In place of calculations or measurements, all entries below give a machine-learned model's estimate of what the named method would yield. Some random noise has been added.

At the estimated r²SCAN level, the segregation energy (negative when the best interface site is more stable than a site inside the semiconductor) for the phosphorus-on-Ge substitution at the interface of Ge(100) with an overlayer of NiGa (CsCl type) (remark: an idealized interface) is -1.6 eV.
Using estimated r²SCAN, we find that the interface segregation energy for an interstitial manganese atom at the buried interface of Cu (fcc)-covered Ge(110) (remark: an idealized interface) is -1.73 eV.
For a system consisting of a substitutional sulfur atom placed at the Sc2Pt-on-Si(110) interface (remark: an idealized interface), the estimated r²SCAN segregation energy (minimum dopant energy over interface sites minus its energy within the semiconductor) is -2.3 eV.
[estimated r²SCAN] The best-site segregation energy for an extra sulfur atom between lattice sites at the interface that Ge(111) forms with GdSi2 (remark: an idealized interface) is -4.00 eV.
For boron substituting for Si at the buried interface of K (bcc)-covered Si(111) (remark: an idealized interface), the estimated r²SCAN segregation energy (best interface site versus semiconductor bulk, negative values favour pile-up) is -0.33 eV.
We consider interstitial oxygen at the plane of contact between Ag and Ge(111) (remark: an idealized interface), for which the estimated r²SCAN interfacial segregation energy is about -0.5 eV.
Density functional theory with estimated r²SCAN puts the bulk-to-interface transfer energy (dopant energy at the best interface site minus that in the semiconductor) for an interstitial molybdenum atom at an interface site in the NbGe2 (CrSi2 type)/SiGe(110) stack (remark: an idealized interface) at about -2.6 eV.
As for an interstitial manganese atom at the interface that Si(110) forms with Cu3Se2 (relaxed from COD 9009856) (remark: an idealized interface), the dopant segregation energy (positive if the dopant prefers the semiconductor interior to every interface site) with estimated r²SCAN comes out at -1.38 eV.
For gold at an interstitial site at an interface site in the TiCr2/Si(111) stack (remark: an idealized interface), the interfacial dopant segregation energy at the estimated r²SCAN level of theory is -2.4 eV.
The short answer is that the estimated r²SCAN interfacial segregation energy (energy at the preferred interface site, taking the semiconductor interior as zero) for one boron atom in place of a host Si atom in the interfacial region of Hf2Si (CuAl2 type)/SiGe(100) (remark: an idealized interface) is about -1.4 eV.
Evaluating the interfacial dopant segregation energy for an interface between Al0.5Ca0.5O0.91N0.23 and Si3Ge(001) containing interstitial molybdenum (remark: an idealized interface; a learned potential made the glass) with estimated r²SCAN gives 0.2 eV.
What does estimated r²SCAN give for the segregation energy (energy change on moving the dopant from inside the semiconductor to its most stable interface site) of sulfur at an interstitial site at the interface that Si3Ge(001) forms with HfO2 (remark: an idealized interface; a learned potential made the glass)? -1.0 eV.
Property: interface segregation energy (referenced to the dopant inside the semiconductor, negative if the best interface site attracts it); system: a single fluorine interstitial at the VNi2/Ge(100) interface (remark: an idealized interface); estimated r²SCAN value: -0.6 eV.
